crystal; space group; system; theory; remark; formation energy (EF = Eg/2) [eV]
MgRb2S3; P-1; Rb vacancy, in the growth that favours it most; ML-r2SCAN with HSE06 band edges; further charges may be stable; 0.3
ClO4PSr2; Pbcm; O vacancy, in the growth that favours it most; ML-r2SCAN with HSE06 band edges; further charges may be stable; 1.1